Machine-learning estimates for real and hypothetical materials

Compound, Method, Remark, Result
"PbSn0.5Ti0.5O3/Ba0.5Pb0.5SnO3 heterojunction, coherently strained to (001)-oriented KTaO3", an ML model of a dielectric-dependent hybrid + spin-orbit coupling, this method failed a lab check, CBO (Ba0.5Pb0.5SnO3 relative to PbSn0.5Ti0.5O3) -0.6 eV
"β-Al0.75Ga1.25O3/β-Al0.25In0.25Ga1.5O3 heterojunction, coherently strained to (−201)-oriented β-Al1.25In0.5Ga0.25O3", an ML model of a dielectric-dependent hybrid + spin-orbit coupling, this method failed a lab check, CBO (β-Al0.25In0.25Ga1.5O3 relative to β-Al0.75Ga1.25O3) -0.4 eV
AgNbO3/Na0.5Ag0.5Nb0.25Sb0.75O3 on K0.5Ag0.5TaO3(001), an ML model of a dielectric-dependent hybrid + spin-orbit coupling, this method failed a lab check, CBO (Na0.5Ag0.5Nb0.25Sb0.75O3 relative to AgNbO3) 0.1 eV
"β-Al1.25In0.25Ga0.5O3/β-Al0.5In0.25Ga1.25O3 heterojunction, coherently strained to (001)-oriented β-Al0.75Ga1.25O3", an ML model of a dielectric-dependent hybrid + spin-orbit coupling, this method failed a lab check, CBO (β-Al0.5In0.25Ga1.25O3 relative to β-Al1.25In0.25Ga0.5O3) -0.5 eV
"β-Al1.25In0.25Ga0.5O3/β-AlIn0.5Ga0.5O3 heterojunction, coherently strained to (−201)-oriented β-In0.5Ga1.5O3", an ML model of a dielectric-dependent hybrid + spin-orbit coupling, this method failed a lab check, CBO (β-AlIn0.5Ga0.5O3 relative to β-Al1.25In0.25Ga0.5O3) -0.3 eV
BiScO3/LaLuO3 on LaAl0.75Ga0.25O3(001), an ML model of a dielectric-dependent hybrid + spin-orbit coupling, this method failed a lab check, CBO (LaLuO3 relative to BiScO3) 2.5 eV
"SrGeO3/SrSnO3 heterojunction, coherently strained to (001)-oriented PbSnO3", an ML model of a dielectric-dependent hybrid + spin-orbit coupling, this method failed a lab check, CBO (SrSnO3 relative to SrGeO3) 1.4 eV
"β-Al0.75In0.25GaO3/β-Al1.25In0.25Ga0.5O3 heterojunction, coherently strained to (010)-oriented β-Al0.25Ga1.75O3", an ML model of a dielectric-dependent hybrid + spin-orbit coupling, this method failed a lab check, CBO (β-Al1.25In0.25Ga0.5O3 relative to β-Al0.75In0.25GaO3) 0.2 eV
"Y0.5Bi0.5Ga0.25Lu0.75O3/AgTa0.25Nb0.75O3 heterojunction, coherently strained to (001)-oriented K0.5Na0.5NbO3", an ML model of a dielectric-dependent hybrid + spin-orbit coupling, this method failed a lab check, CBO (AgTa0.25Nb0.75O3 relative to Y0.5Bi0.5Ga0.25Lu0.75O3) -2.1 eV
PbTiO3/LaGa0.25Sc0.75O3 on SrTiO3(001), an ML model of a dielectric-dependent hybrid + spin-orbit coupling, this method failed a lab check, CBO (LaGa0.25Sc0.75O3 relative to PbTiO3) 3.0 eV
"β-AlGaO3/β-Al0.75In0.25GaO3 heterojunction, coherently strained to (−201)-oriented β-AlIn0.25Ga0.75O3", an ML model of a dielectric-dependent hybrid + spin-orbit coupling, this method failed a lab check, CBO (β-Al0.75In0.25GaO3 relative to β-AlGaO3) -0.3 eV
"LaAlO3/Ba0.5Pb0.5ZrO3 heterojunction, coherently strained to (001)-oriented NaNbO3", an ML model of a dielectric-dependent hybrid + spin-orbit coupling, this method failed a lab check, CBO (Ba0.5Pb0.5ZrO3 relative to LaAlO3) -1.0 eV
"Ba0.5Sr0.5Zr0.5Ti0.5O3/CaZr0.75Hf0.25O3 heterojunction, coherently strained to (001)-oriented SrHf0.75Ti0.25O3", an ML model of a dielectric-dependent hybrid + spin-orbit coupling, this method failed a lab check, CBO (CaZr0.75Hf0.25O3 relative to Ba0.5Sr0.5Zr0.5Ti0.5O3) 1.6 eV
"Ba0.5Ca0.5ZrO3/CaSnO3 heterojunction, coherently strained to (001)-oriented Ba0.5Pb0.5HfO3", an ML model of a dielectric-dependent hybrid + spin-orbit coupling, this method failed a lab check, CBO (CaSnO3 relative to Ba0.5Ca0.5ZrO3) -1.5 eV
"PbTiO3/K0.5Ag0.5NbO3 heterojunction, coherently strained to (001)-oriented Ba0.5Ca0.5HfO3", an ML model of a dielectric-dependent hybrid + spin-orbit coupling, this method failed a lab check, CBO (K0.5Ag0.5NbO3 relative to PbTiO3) -0.3 eV
"β-Ga2O3/β-Al1.5In0.5O3 heterojunction, coherently strained to (−201)-oriented β-In0.25Ga1.75O3", an ML model of a dielectric-dependent hybrid + spin-orbit coupling, this method failed a lab check, CBO (β-Al1.5In0.5O3 relative to β-Ga2O3) 1.1 eV
Ba0.5Pb0.5TiO3/CaTiO3 on CaHf0.75Ti0.25O3(001), an ML model of a dielectric-dependent hybrid + spin-orbit coupling, this method failed a lab check, CBO (CaTiO3 relative to Ba0.5Pb0.5TiO3) 0.4 eV
"β-AlIn0.5Ga0.5O3/β-In0.25Ga1.75O3 heterojunction, coherently strained to (−201)-oriented β-Ga2O3", an ML model of a dielectric-dependent hybrid + spin-orbit coupling, this method failed a lab check, CBO (β-In0.25Ga1.75O3 relative to β-AlIn0.5Ga0.5O3) -0.3 eV
Ba0.5Pb0.5SnO3/BaSnO3 on PbZr0.5Ti0.5O3(001), an ML model of a dielectric-dependent hybrid + spin-orbit coupling, this method failed a lab check, CBO (BaSnO3 relative to Ba0.5Pb0.5SnO3) -0.3 eV
"Sr0.5Pb0.5TiO3/Sr0.5Pb0.5Hf0.75Ge0.25O3 heterojunction, coherently strained to (001)-oriented SrTiO3", an ML model of a dielectric-dependent hybrid + spin-orbit coupling, this method failed a lab check, CBO (Sr0.5Pb0.5Hf0.75Ge0.25O3 relative to Sr0.5Pb0.5TiO3) 1.3 eV
"SrHf0.75Ti0.25O3/Ba0.5Sr0.5ZrO3 heterojunction, coherently strained to (001)-oriented Sr0.5Ca0.5HfO3", an ML model of a dielectric-dependent hybrid + spin-orbit coupling, this method failed a lab check, CBO (Ba0.5Sr0.5ZrO3 relative to SrHf0.75Ti0.25O3) 0.5 eV
"BaZrO3/CaSnO3 heterojunction, coherently strained to (001)-oriented PbHfO3", an ML model of a dielectric-dependent hybrid + spin-orbit coupling, this method failed a lab check, CBO (CaSnO3 relative to BaZrO3) -1.3 eV
"β-Ga2O3/β-Al0.75In0.5Ga0.75O3 heterojunction, coherently strained to (010)-oriented β-Al0.25In0.25Ga1.5O3", an ML model of a dielectric-dependent hybrid + spin-orbit coupling, this method failed a lab check, CBO (β-Al0.75In0.5Ga0.75O3 relative to β-Ga2O3) 0.0 eV
β-AlIn0.25Ga0.75O3/β-In0.25Ga1.75O3 on β-Al0.75Ga1.25O3(001), an ML model of a dielectric-dependent hybrid + spin-orbit coupling, this method failed a lab check, CBO (β-In0.25Ga1.75O3 relative to β-AlIn0.25Ga0.75O3) -0.7 eV
Ba0.5Pb0.5HfO3/KTa0.5Nb0.5O3 on KTaO3(001), an ML model of a dielectric-dependent hybrid + spin-orbit coupling, this method failed a lab check, CBO (KTa0.5Nb0.5O3 relative to Ba0.5Pb0.5HfO3) -1.2 eV
"β-Al0.75Ga1.25O3/β-Al1.25In0.5Ga0.25O3 heterojunction, coherently strained to (001)-oriented β-AlIn0.25Ga0.75O3", an ML model of a dielectric-dependent hybrid + spin-orbit coupling, this method failed a lab check, CBO (β-Al1.25In0.5Ga0.25O3 relative to β-Al0.75Ga1.25O3) -0.2 eV
β-Al0.25Ga1.75O3/β-Lu2O3 on β-Al0.75In0.25GaO3(010), an ML model of a dielectric-dependent hybrid + spin-orbit coupling, this method failed a lab check, CBO (β-Lu2O3 relative to β-Al0.25Ga1.75O3) 1.5 eV
"PbTiO3/SrHf0.75Sn0.25O3 heterojunction, coherently strained to (001)-oriented BaTiO3", an ML model of a dielectric-dependent hybrid + spin-orbit coupling, this method failed a lab check, CBO (SrHf0.75Sn0.25O3 relative to PbTiO3) 2.7 eV
"K0.5Ag0.5SbO3/SrSnO3 heterojunction, coherently strained to (001)-oriented KTaO3", an ML model of a dielectric-dependent hybrid + spin-orbit coupling, this method failed a lab check, CBO (SrSnO3 relative to K0.5Ag0.5SbO3) 2.4 eV
β-Al0.25Ga1.75O3/β-Ga2O3 on β-AlGaO3(010), an ML model of a dielectric-dependent hybrid + spin-orbit coupling, this method failed a lab check, CBO (β-Ga2O3 relative to β-Al0.25Ga1.75O3) -0.3 eV
"LaInO3/BaHf0.5Sn0.5O3 heterojunction, coherently strained to (001)-oriented LaScO3", an ML model of a dielectric-dependent hybrid + spin-orbit coupling, this method failed a lab check, CBO (BaHf0.5Sn0.5O3 relative to LaInO3) 1.2 eV
"β-Al0.75In0.25GaO3/β-Al1.25Ga0.75O3 heterojunction, coherently strained to (−201)-oriented β-Al0.5In0.5GaO3", an ML model of a dielectric-dependent hybrid + spin-orbit coupling, this method failed a lab check, CBO (β-Al1.25Ga0.75O3 relative to β-Al0.75In0.25GaO3) 0.4 eV